Properties predicted by machine learning for known or invented materials.

Within ML-r2SCAN with HSE06 band edges, an Al_Zn center in ordered Mg0.75Zn0.25S [Pm-3m] (remark: further charges may be stable) is found to have a transition level above valence band (+1/0) of 1.74 eV.
Within ML-r2SCAN with HSE06 band edges, a Cu_i center in BeCu3O4 [Pmn21] (at the chemical potential limit most favorable to the defect) (remark: further charges may be stable) is found to have a formation energy with Fermi level in mid gap of 2.41 eV.